Machine-learning estimates, not calculations

C [Fd-3m], Al on C's site next to Ga on C's site
functional: ML-estimated HSE06
pair binding energy for neutral defects (energy cost of separating the pair): 2.89 eV

alpha-quartz silicon(IV) oxide [#154], (Ca$_{Si}$ + C$_{O}$) complex
functional: ML-predicted HSE06
pair binding energy for neutral defects (energy cost of separating the pair): 4.95 eV

bixbyite In2O3 [Ia-3], B on In's site next to Be on In's site
functional: estimated HSE06
pair binding energy for B$_{In}^{0}$ + Be$_{In}^{0}$ -> (B$_{In}$-Be$_{In}$)$^{0}$ (energy cost of separating the pair): 0.43 eV

wurtzite aluminium nitride, (Mn$_{Al}$ + Li$_{Al}$) complex
functional: ML-HSE06
pair binding energy for Fermi energy at the conduction band edge (energy cost of separating the pair): -1.06 eV

rutile germanium(IV) oxide, (Cr$_{i}$ + V$_{O}$) complex
functional: ML-HSE06
remark: shallow levels aren't counted
transition level ε(+4/+3) measured down from the CBM: 2.37 eV

c-elemental silicon, (Cl$_{i}$ + C$_{i}$) complex
functional: ML-estimated HSE06
remark: shallow levels aren't counted
transition level ε(+1/0) measured from the VBM: 0.46 eV

corundum (aluminum(III) oxide), (C$_{i}$ + Sn$_{Al}$) complex
functional: ML-HSE06
pair binding energy for Sn$_{Al}^{+1}$ + C$_{i}^{+1}$ -> (Sn$_{Al}$-C$_{i}$)$^{+2}$ (energy cost of separating the pair): -0.24 eV

CaF$_2$ (calcium difluoride) [#225], (P$_{Ca}$ + As$_{F}$) complex
functional: ML-estimated HSE06
pair binding energy for As$_{F}^{+2}$ + P$_{Ca}^{+3}$ -> (As$_{F}$-P$_{Ca}$)$^{+5}$ (energy cost of separating the pair): 0.68 eV

Y$_2$O$_3$ (yttrium sesquioxide) [#206], vacancy-assisted diffusion of substitutional As on O sites, bixbyite, -1 charge state
functional: ML-HSE06
migration barrier: 2.93 eV

3C-carborundum, (Ni$_{i}$ + B$_{C}$) complex
functional: ML-estimated HSE06
pair binding energy for B$_{C}^{-1}$ + Ni$_{i}^{0}$ -> (B$_{C}$-Ni$_{i}$)$^{-1}$ (energy cost of separating the pair): 0.45 eV

beta-gallium sesquioxide, (Si$_{Ga}$ + Mo$_{Ga}$) complex
functional: ML-estimated HSE06
remark: shallow levels aren't counted
transition level ε(+3/+2) measured from the VBM: 1.78 eV

MgO (magnesium monoxide) [#225], (V$_{O}$ + P$_{O}$) complex
functional: ML-predicted HSE06
pair binding energy for P$_{O}^{-1}$ + V$_{O}^{+1}$ -> (P$_{O}$-V$_{O}$)$^{0}$ (energy cost of separating the pair): 1.04 eV

diamond-cubic germanium, (Li$_{i}$ + Zr$_{Ge}$) complex
functional: estimated HSE06
pair binding energy for Zr$_{Ge}^{0}$ + Li$_{i}^{+1}$ -> (Zr$_{Ge}$-Li$_{i}$)$^{+1}$ (energy cost of separating the pair): 0.13 eV

zincite (zinc monoxide), (Zn$_{i}$ + Y$_{Zn}$) complex
functional: ML-HSE06
pair binding energy for Y$_{Zn}^{+1}$ + Zn$_{i}^{+2}$ + e⁻ -> (Y$_{Zn}$-Zn$_{i}$)$^{+2}$ (energy cost of separating the pair): -0.57 eV

TaC (tantalum(IV) carbide) [#225], vacancy-assisted diffusion of substitutional Nb on Ta sites, rock-salt
functional: ML-r²SCAN
migration barrier: 5.1 eV

wurtzite gallium mononitride, (In$_{Ga}$ + Ag$_{Ga}$) complex
functional: ML-HSE06
pair binding energy for Ag$_{Ga}^{-2}$ + In$_{Ga}^{0}$ -> (Ag$_{Ga}$-In$_{Ga}$)$^{-2}$ (energy cost of separating the pair): -0.03 eV

h-BN [P63/mmc], Zn on B's site next to interstitial H
functional: surrogate HSE06
remark: shallow levels aren't counted
transition level ε(+1/0) measured from the VBM: 0.28 eV

baddeleyite-type hafnium(IV) oxide, (C$_{O}$ + Be$_{Hf}$) complex
functional: ML-estimated HSE06
pair binding energy for Be$_{Hf}^{-2}$ + C$_{O}^{-2}$ -> (Be$_{Hf}$-C$_{O}$)$^{-4}$ (energy cost of separating the pair): -0.96 eV

cubic boron monoarsenide, (Te$_{As}$ + Na$_{B}$) complex
functional: ML-estimated HSE06
pair binding energy for Fermi energy at the conduction band edge (energy cost of separating the pair): 1.27 eV

GaAs (gallium monoarsenide) [#216], vacancy-assisted diffusion of substitutional Ni on Ga sites, zinc-blende, -2 charge state
functional: estimated HSE06
migration barrier: 2.13 eV

HfZrO$_4$ (hafnium zirconate) [#7], (Be$_{i}$ + Y$_{Hf}$) complex, an ordered alloy
functional: estimated HSE06
pair binding energy for Y$_{Hf}^{0}$ + Be$_{i}^{+2}$ -> (Y$_{Hf}$-Be$_{i}$)$^{+2}$ (energy cost of separating the pair): 0.23 eV

zincblende cadmium(II) telluride [#216], (N$_{i}$ + I$_{Te}$) complex
functional: ML-estimated HSE06
pair binding energy for neutral defects (energy cost of separating the pair): 1.52 eV

m-zirconium(IV) oxide, (N$_{i}$ + Ag$_{Zr}$) complex
functional: estimated HSE06
remark: shallow levels aren't counted
transition level ε(-1/-2) measured from the VBM: 2.78 eV

zincblende SiGe, (Mn$_{Si}$ + Al$_{Si}$) complex, an ordered alloy
functional: ML-predicted HSE06
pair binding energy for Al$_{Si}^{-1}$ + Mn$_{Si}^{+1}$ -> (Al$_{Si}$-Mn$_{Si}$)$^{0}$ (energy cost of separating the pair): 0.3 eV

ZnTe [F-43m], Al on Zn's site next to W on Zn's site
functional: ML-predicted HSE06
remark: shallow levels aren't counted
transition level ε(+3/+2) measured from the VBM: 0.23 eV

hexagonal lanthanum sesquioxide, interstitial vanadium neighboring a Si substitutional on La
functional: ML-HSE06
remark: shallow levels aren't counted
transition level ε(+2/+1) measured from the VBM: 4.02 eV

rhombohedral LaAlO3 [R-3c], As on La's site next to Si on La's site
functional: estimated HSE06
remark: shallow levels aren't counted
transition level ε(-1/-3) measured from the VBM: 4.5 eV

cubic scandium sesquioxide, (Zr$_{Sc}$ + Ga$_{Sc}$) complex
functional: ML-HSE06
remark: shallow levels aren't counted
transition level ε(+1/-1) measured down from the CBM: 0.71 eV

W [Im-3m], Lu migration by the vacancy mechanism, bcc, on W's site, paired with a vacancy of W
functional: ML-estimated r²SCAN
migration barrier: 2.08 eV

cubic gallium(III) antimonide, (In$_{Ga}$ + Ga$_{Sb}$) complex
functional: ML-estimated HSE06
pair binding energy for Ga$_{Sb}^{-1}$ + In$_{Ga}^{0}$ -> (Ga$_{Sb}$-In$_{Ga}$)$^{-1}$ (energy cost of separating the pair): 0.23 eV

YOF (yttrium oxide fluoride) [#166], N$_{i}$ migration, rhombohedral, -1 charge state
functional: ML-estimated HSE06
migration barrier: 1.61 eV

zincblende indium monophosphide, (N$_{i}$ + Ga$_{P}$) complex
functional: surrogate HSE06
remark: shallow levels aren't counted
transition level ε(+1/0) measured down from the CBM: 0.67 eV